Calculated results with some random noise added

Formula & Case & Functional & Remark & Migration energy (along [0 0 1]) [eV] \\
\hline
TiO2 & As_i(+5), rutile & approximate r2SCAN & The test that the top is a first-order saddle didn't settle & 0.74 \\